Surrogate-model predictions

A Sn–K defect pair (Sn_{Al}–Kᵢ) in AlN was studied in ML-predicted HSE06, where its binding energy (positive if they attract) (between neutral defects) equals 2.3 eV. Within surrogate HSE06, a N–Cr defect pair (N_{O}–Crᵢ) in ZnO (remark: shallow levels aren't counted) is found to have a transition level above valence band (+1/0) of 2.28 eV. A C–La defect pair (C_{Al}–La_{Al}) in AlAs was studied in surrogate HSE06, where its binding energy (positive if they attract) (Fermi level at the conduction band's bottom) equals 0.66 eV. A Ge–Sr defect pair (Ge_{Ga}–Sr_{Ga}) in GaN was studied in estimated HSE06 (remark: shallow levels aren't counted), where its transition level above valence band (+1/0) equals 0.36 eV.